Machine-learning estimates, not calculations

ML-estimated r²SCAN+rVV10 predicts that Fm-3m Pt (110) with a Cmcm YSi (111) overlayer has a work of separation per unit area of 4.42 J/m².

ML-estimated r²SCAN+rVV10 gives P6/mmm LaZn5 (11-21) with a P4/nmm InBi (001) overlayer a work of separation per unit area of 1.23 J/m².

ML-estimated r²SCAN+rVV10 gives Pm-3m TiTc(100) on Im-3m W(111) a work of separation per unit area of 5.85 J/m².

ML-estimated r²SCAN+rVV10 predicts that C2/m CuAl (11-2) with an I4/mmm WSi2 (101) overlayer has a work of separation per unit area of 2.92 J/m².

ML-estimated r²SCAN+rVV10 gives Fm-3m Co(111) on P3121 AlAsO4(0001) (remark: this method failed a lab check: work of separation) a work of separation per unit area of 1.43 J/m².

ML-estimated r²SCAN+rVV10 predicts that P63/m Nb3S4 (10-10) with a Pm-3m ThRh3 (110) overlayer has a work of separation per unit area of 2.7 J/m².

ML-estimated r²SCAN+rVV10 gives Fd-3m Pd13Te3 (100) with a Fm-3m ScSe (100) overlayer a work of separation per unit area of 2.35 J/m².

ML-estimated r²SCAN+rVV10 gives P63/mmc Nb2AlC (0001) with a Pm-3m LaPd3 (111) overlayer a work of separation per unit area of 3.83 J/m².

ML-estimated r²SCAN+rVV10 predicts that Fm-3m Rb2S (110) with a Fm-3m BaF2 (110) overlayer has a work of separation per unit area of 0.43 J/m².

ML-estimated r²SCAN+rVV10 predicts that P63/mmc Ru2B3 (10-12) with a P-6m2 WN (10-10) overlayer has a work of separation per unit area of 2.52 J/m².

ML-estimated r²SCAN+rVV10 predicts that I-43m Pd16S7 (110) with a P42/mnm IrO2 (100) overlayer has a work of separation per unit area of 2.41 J/m².

ML-estimated r²SCAN+rVV10 predicts that Pnnm CuSe2(010) on P43212 ZnP2(001) (remark: this method failed a lab check: work of separation) has a work of separation per unit area of 0.76 J/m².